# Output of a DFT surrogate for possibly hypothetical materials (not first-principles results)

Calculations on platinum containing dissolved beryllium at 550 kelvin with ML-r²SCAN yield a free energy of segregation to grain boundaries of -0.40 eV. Calculations on gold containing dissolved gallium at 450 kelvin with ML-r²SCAN yield a free energy of segregation to grain boundaries of -0.29 eV. Calculations on silver containing dissolved magnesium at 650 kelvin with ML-r²SCAN yield a free energy of segregation to grain boundaries of -0.13 eV. With ML-r²SCAN, we obtain for platinum containing dissolved lithium at 650 kelvin a free energy of segregation to grain boundaries of 0.02 eV. Calculations on copper containing dissolved scandium at 700 kelvin with ML-r²SCAN yield a free energy of segregation to grain boundaries of -0.80 eV. With ML-r²SCAN, we obtain for ruthenium containing dissolved indium at 550 kelvin a free energy of segregation to grain boundaries of -0.74 eV. Calculations on nickel containing dissolved selenium at 900 kelvin with ML-r²SCAN yield a free energy of segregation to grain boundaries of -0.88 eV. Calculations on Au in Ni at 750 K with ML-r²SCAN yield a free energy of segregation to grain boundaries of -0.60 eV. Calculations on titanium containing dissolved platinum at 700 kelvin with ML-r²SCAN yield a free energy of segregation to grain boundaries of -0.42 eV. With ML-r²SCAN, we obtain for Os in Ni at 450 K a free energy of segregation to grain boundaries of -0.16 eV. Calculations on tungsten containing dissolved antimony at 650 kelvin with ML-r²SCAN yield a free energy of segregation to grain boundaries of -1.83 eV. With ML-r²SCAN, we obtain for Rh in Al at 650 K a free energy of segregation to grain boundaries of -0.51 eV.